Estimated by a model fitted to DFT

1. InGaZnO<sub>4</sub> (P2/m), Ti on the In site next to a vacancy on the O sublattice (Ti<sub>In</sub>–V<sub>O</sub>), modeled as an ordered alloy: ML-estimated HSE06 hybrid DFT (remark: shallow levels aren't counted) trap level E<sub>t</sub> − E<sub>v</sub> (3+/+) 2.44 eV